Machine-learning estimates (not calculations)

With ML-r²SCAN+U+rVV10, we obtain for Br$_{6}$KMgV (C2/c) an estimated band gap of 1.3 eV.
Calculations on ScIr2 on GaSb(001) with ML-DFT (r2SCAN) yield an interface energy of 0.5 J/m².